At the ML-r2SCAN+U level, monoclinic NiWSiO6 [Cc] shows an electron effective mass of 3.4 electron masses.

According to ML-DFT-r2SCAN, trigonal MgTl2B4H16 [P-31c] has an electron effective mass of 0.85 electron masses.